Estimates for ideal, clean interfaces

NbN(10-12) (P-6m2) covered by ScSb(100) (Fm-3m) by ML-predicted r2SCAN+rVV10 -> work of separation per unit area 3.09 J m-2
HfB12(111) (Fm-3m) covered by Cu(111) (Fm-3m) by ML-predicted r2SCAN+rVV10 -> work of separation per unit area 4.16 J m-2
SrMg2Bi2(0001) (P-3m1) covered by TbMg(110) (Pm-3m) by ML-predicted r2SCAN+rVV10 (remark: this method failed a lab check: work of separation) -> work of separation per unit area 1.14 J m-2
TaO2(100) (P42/mnm) covered by YB6(111) (Pm-3m) by ML-predicted r2SCAN+rVV10 -> work of separation per unit area 1.91 J m-2
YB-terminated YB2(11−21) with a Rh(001) overlayer by ML-predicted r2SCAN+rVV10 (remark: this method has passed no lab check, and failed one on pairs that react) -> interface separation energy 4.86 J m-2
Fm-3m Ni(110) on Im-3m Li(100) by ML-predicted r2SCAN+rVV10 -> work of separation per unit area 2.71 J m-2
LaPO4(001) with an Al(111) overlayer by ML-predicted r2SCAN+rVV10 (remark: this method failed a lab check: a work of adhesion's change between two substrates) -> interface separation energy 0.74 J m-2
P63/mmc TiSe(10-10) on Fddd Sc2Te3(001) by ML-predicted r2SCAN+rVV10 (remark: this method failed a lab check: work of separation) -> work of separation per unit area 0.48 J m-2
I4/m Nb5Se4(110) on Fm-3m Cu(100) by ML-predicted r2SCAN+rVV10 -> work of separation per unit area 1.59 J m-2
SrMg2As2(0001) (P-3m1) covered by MgBr2(0001) (P-3m1) by ML-predicted r2SCAN+rVV10 -> work of separation per unit area 0.24 J m-2
LiTl(111) (Pm-3m) covered by Au(111) (Fm-3m) by ML-predicted r2SCAN+rVV10 -> work of separation per unit area 1.74 J m-2
Im-3m Ta(110) on Pnma Ca2Sn(100) by ML-predicted r2SCAN+rVV10 (remark: this method failed a lab check: work of separation) -> work of separation per unit area 1.58 J m-2
PdHg(101) (P4/mmm) covered by Sn(101) (I41/amd) by ML-predicted r2SCAN+rVV10 -> work of separation per unit area 1.72 J m-2
AuZn(110) (Pm-3m) covered by HoTe(100) (Fm-3m) by ML-predicted r2SCAN+rVV10 -> work of separation per unit area 1.44 J m-2
P63/mmc Ti3Al(10-10) on P-62m Pd2Si(10-10) by ML-predicted r2SCAN+rVV10 -> work of separation per unit area 3.88 J m-2
ThO2(111) (Fm-3m) covered by CaO(100) (Fm-3m) by ML-predicted r2SCAN+rVV10 -> work of separation per unit area 0.87 J m-2
P-3m1 MgO2H2(0001) on P-3m1 CaMg2N2(0001) by ML-predicted r2SCAN+rVV10 -> work of separation per unit area 1.01 J m-2
BiOCl(001) (P4/nmm) covered by MgAs4(100) (P41212) by ML-predicted r2SCAN+rVV10 -> work of separation per unit area 0.25 J m-2
F-43m LiZnN(110) on Pnma SrIn2O4(101) by ML-predicted r2SCAN+rVV10 -> work of separation per unit area 1.5 J m-2
LaSb(100) (Fm-3m) covered by MoB(001) (I41/amd) by ML-predicted r2SCAN+rVV10 -> work of separation per unit area 1.87 J m-2
LuTaO4(11-1) (P2/c) covered by SiC2N4(100) (Pn-3m) by ML-predicted r2SCAN+rVV10 -> work of separation per unit area 0.97 J m-2
Pnma Ni2Ge(100) on P63/mmc MnAs(10-10) by ML-predicted r2SCAN+rVV10 -> work of separation per unit area 1.9 J m-2
LuPd(111) (Pm-3m) covered by LiPd(0001) (P-6m2) by ML-predicted r2SCAN+rVV10 -> work of separation per unit area 3.16 J m-2
PrB6(111) (Pm-3m) covered by YbHg(110) (Pm-3m) by ML-predicted r2SCAN+rVV10 -> work of separation per unit area 1.79 J m-2